To the reader: each result here is what a machine-learned model estimates the named functional would give, not a calculation or measurement. Some random noise has been added.

Using estimated DFT-r2SCAN, we find that the best-site segregation energy (interface minus semiconductor interior) for carbon at an interstitial site located at the Si(001)/BaGe (relaxed from COD 2311050) boundary (remark: an idealized interface) is about -1.2 eV.
This section concerns the $\mathrm{Co_{Si}}$–$\mathrm{H_{i}}$ pair in zinc-blende SiGe (an ordered alloy), whose E$_b$ (neutral pair from neutral constituents, energy released on pairing) in estimated DFT-HSE06 is about 1.8 eV.
Result for interstitial Ni next to interstitial Zr in ceria (CeO2) (Fm-3m), estimated DFT-HSE06 level, binding energy (neutral defects, positive = bound): 0.52 eV.
For a system consisting of the H interstitial complexed with a Ba substitutional on Ca in cubic CaF<sub>2</sub> (Fm-3m), the estimated DFT-HSE06 E<sub>b</sub> (positive if bound) for neutral defects is about 1.3 eV.
The estimated r2SCAN+rVV10 value of the film-substrate work of separation (including relaxation, with the impurity remaining on the surface where it is more stable) for Os(0001)/C54-structured TiSi2(010) with 0.69 ML of nitrogen between film and substrate (remark: this method has passed no lab check, and failed one on pairs that react) is 2.1 J/m².
The estimated DFT-HSE06 number for the pairing energy (energy released on pairing) for neutral defects of the cobalt-niobium pair (Co_B–Nb_B) in hexagonal BN is 2.04 eV.
For Au on Si's site next to F on C's site in 3C-SiC (F-43m), estimated DFT-HSE06 gives the pairing energy for neutral defects (positive if bound) as about 3.76 eV.
Using estimated DFT-HSE06, we find that the binding energy (positive if they attract) (between neutral defects) for a complex of S on a lattice site and Cr on a lattice site (SGe–CrGe) in Ge is 1.8 eV.
At the estimated DFT-r2SCAN level, the interfacial work of separation for the interface between Bi(0001) and Al-terminated V2AlC(0001) containing a sheet density of 1.0e15 boron atoms per cm² (remark: not checked against measurements) is 0.22 J/m².
The estimated r2SCAN+rVV10 relaxed interfacial work of separation for Au(001) deposited over hydrogen at a dose of 1.9e14 cm^-2 on ZnF2(110) (remark: this method failed a lab check: a work of adhesion's change between two substrates) is 0.6 J/m².
In estimated DFT-r2SCAN, the interfacial work of separation associated with the Pt(001)/IrO2(100) interface after the addition of carbon at 4.7 atoms per nm² (remark: not checked against measurements) is 1.9 J/m².
The estimated DFT-r2SCAN prediction for the best-site segregation energy (interface minus semiconductor interior) of the B_Si substitutional defect located at the Si(111)/Cd boundary (remark: an idealized interface) is -0.33 eV.
Modelling the tungsten–iron complex (W_Si–Fe_Si) in zincblende SiGe (chemically ordered alloy) with estimated DFT-HSE06, one finds that the binding energy for neutral defects (isolated defects minus complex) is 0.7 eV.
Estimated DFT-HSE06 puts the binding energy of the complex (neutral defects, positive means attraction) for the complex formed by sulfur at an interstitial site and nitrogen at an interstitial site in cubic BAs at 1.71 eV.
With estimated DFT-r2SCAN, the interface segregation energy for an interstitial niobium atom at the SiGe(001) face beneath a layer of Na (remark: an idealized interface) is -0.73 eV.
Entry for substitutional gallium on the Si site at the interface of LaZn4 (relaxed from COD 2018489) on Si(001) (remark: an idealized interface): estimated DFT-r2SCAN interfacial segregation energy = -1.1 eV.
For Au(111) deposited over 7.2 atoms of magnesium per square nanometre on MoN-terminated MoN(11-20) (remark: this method has passed no lab check, and failed one on pairs that react), estimated r2SCAN+rVV10 gives the work of separation as about 3.03 J/m².
Result for the defect in diamond cubic Si made by adding an extra zinc atom between lattice sites to the vacancy-dopant cluster Se2V, estimated DFT-HSE06 level, interstitial trapping energy (energy before capture minus energy after, neutral charge states throughout): 3.66 eV.
